Calculated results with some random noise added

Calculations on Hf-site Sn paired with Hf-site Y in monoclinic hafnia with approximate HSE06 yield a transition level ε(3-/-) measured from the VBM of 4.88 eV.
Calculations on Zr-site Ge paired with Zr-site La in monoclinic zirconium dioxide with approximate HSE06 (remark: the host may rearrange around Ge_Zr–La_Zr(+1)) yield a transition level ε(+/2+) measured from the VBM of 0 eV.